# Output of a DFT surrogate for materials that may not exist (not first-principles results)

Calculations on Pnma IrGe(011) on I-42d CuPN2(100) with ML-r²SCAN+rVV10 with HSE06 band edges (remark: this method failed a lab check) yield a Schottky barrier height for electrons of 2.3 eV.
Calculations on amorphous Co72B16Fe9Hf3 with ML-DFT (r2SCAN) (remark: a learned potential made the glass) yield an energy of formation from the elements of 0.0 eV atom⁻¹.
With ML-DFT-PBEsol, we obtain for the (101) surface plane of Zr3Bi [Pnma] a surface energy of 1.4 J/m2.
With ML-r²SCAN+U, we obtain for Ni3(BO3)2 [P2_12_12] a conduction-band effective mass of 13 m_0.
Calculations on amorphous SnO2-Ga2O3-ZnO (26.2 mol% ZnO and 19 mol% Ga2O3, balance SnO2) with ML-r²SCAN+rVV10 (remark: a learned potential made the glass) yield an elastic modulus (E) of 122 GPa.
With ML-RPBE, we obtain for the (010) surface plane of Ag2MnS3 [Cc] a ΔE_N (RPBE) of 1.6 eV.
With ML-HSE06 with spin–orbit coupling, we obtain for In0.5625Ga0.4375As/Al0.625Ga0.375P0.75Sb0.25 on GaAs(110) (remark: this method failed a lab check) a band offset CBM(Al0.625Ga0.375P0.75Sb0.25) − CBM(In0.5625Ga0.4375As) of 0.4 eV.
Calculations on the (210) surface of Pd5As3 [Pbam] with ML-DFT (r2SCAN) yield a surface energy of 0.7 J/m2.